According to ML-r²SCAN, orthorhombic Ag₂V₃SiS₆ [Amm2] has an ε_2 at 633 nm of 9.2.